Estimates, from a fitted model

Columns: ML-estimated total thermal conductivity [W/(m K)]; ML-estimated volume per atom [Å³]; ML-estimated Debye temperature [K]
Ge0.46Sn0.54Se: 0.91 25.1 190
Rb2PtCl5.98F0.02: 0.81 27.0 150
AlS: 11.6 20.9 320
Mg0.2Cd0.8F2: 2.33 12.56 340
Ti5BeSn3: 5.3 17.60 380
Cu1.96Pd0.04O: 4.74 12.91 180
SeF6: 1.47 14.77 150
KEu(SeO4)2: 2.62 14.78 280
SiSb3Rh3O14: 7.6 10.88 520
Pr2NiBi: 1.29 26.9 180
ZnHfN2: 6.9 12.16 410
Sr2YbSb2: 1.37 34.3 200
MgSnS3: 1.86 21.1 310
ZnGeP0.12As1.88: 6.3 22.4 330
Na2FeSe2: 1.63 23.7 210
ZnSnP1.7As0.3 (I-42d): 3.74 22.9 340
Mn1.5Mg0.5Te3O8: 1.61 14.91 300
TeTi2O6: 2.20 12.15 460
GaBi0.26As0.74: 6.7 24.6 280
Ca2.6622Sr0.2958Mn0.003Fe0.099Al1.94Si3O12: 6.4 10.53 790
PrNO4: 2.32 12.93 350
Ti3Co3Sb4 (I-43d): 7.1 17.08 400
Os12P7Tb2 (P-6): 11.3 14.53 340
Rb0.93Cr3Se2.85S0.15: 1.06 22.4 200